Calculated results with some random noise added

{"formula": "monoclinic ZrO2", "case": "nearest-neighbor pair of nitrogen substituting for oxygen and carbon in place of one oxygen atom", "xc": "approximate HSE06", "remark": "a level of C_O–N_O may be missing", "binding energy of the +2 complex [eV]": 2.88}
{"formula": "monoclinic HfO2", "case": "first-neighbour pair formed by the Sn-on-Hf substitution and O at an interstitial site", "xc": "approximate HSE06", "binding energy associated with Sn_Hf(0) + O_i(+1) → Sn_Hf–O_i(+1) [eV]": 0.69}
{"formula": "β-Si3N4", "case": "C on the N sublattice with substitutional Hf on the Si site as its nearest neighbour", "xc": "approximate HSE06", "association energy for C_N(+1) + Hf_Si(0) → C_N–Hf_Si(+1) [eV]": -0.45}
{"formula": "Hf0.5Zr0.5O2 in hafnia's polar orthorhombic form, with Hf and Zr in alternate (001) planes", "case": "C_O-W_Hf complex", "xc": "approximate HSE06", "binding energy for all-neutral constituents [eV]": 3.92}
{"formula": "SiGe, ordered as zinc blende (the real alloy is random)", "case": "P on Si's site next to interstitial H", "xc": "approximate HSE06", "remark": "P_Si(+1) can rearrange into a lower defect", "binding energy (positive if they attract) (Fermi level at mid-gap) [eV]": 0.52}
{"formula": "4H-SiC", "case": "interstitial C next to interstitial F", "xc": "approximate HSE06", "remark": "the host may rearrange around C_i–F_i(+1)", "fixed-charge binding energy for C_i(+2) + F_i(-1) → C_i–F_i(+1) [eV]": 2.39}
{"formula": "silicon", "case": "complex of N replacing a Si atom and S at a Si site", "xc": "approximate HSE06", "energy gain upon N_Si(0) + S_Si(+1) → N_Si–S_Si(+1) [eV]": 2.82}
{"formula": "cubic diamond (C)", "case": "single Si atom replacing C paired with C at an interstitial site at nearest-neighbour distance", "xc": "approximate HSE06", "binding energy (positive if they attract) (Si_C(0) + C_i(0) → Si_C–C_i(0)) [eV]": 1.58}
{"formula": "alpha-GaN", "case": "In on Ga's site next to Zn on Ga's site", "xc": "approximate HSE06", "E_B (neutral) [eV]": -0.09}
{"formula": "beta-Ga2O3", "case": "Fe at a Ga site paired with substitutional Ge on the Ga sublattice", "xc": "approximate HSE06", "binding energy (positive if they attract) (between neutral defects) [eV]": 1}
{"formula": "2H-MoS2", "case": "C replacing a S atom paired with W substituting for Mo", "xc": "approximate HSE06", "neutral-state association energy [eV]": 0.2}
{"formula": "InGaZnO4", "sg": "P2/m", "case": "F atom at an interstitial site beside a Li atom occupying a Zn site, an ordered alloy", "xc": "approximate HSE06", "remark": "Li_Zn–F_i can rearrange into a lower defect; F_i can rearrange into a lower defect", "binding energy of the -1 complex [eV]": 0.73}
{"formula": "germanium", "case": "complex of a C atom occupying a Ge site and a H interstitial", "xc": "approximate HSE06", "fixed-charge binding energy for C_Ge(0) + H_i(0) → C_Ge–H_i(0) [eV]": 1.38}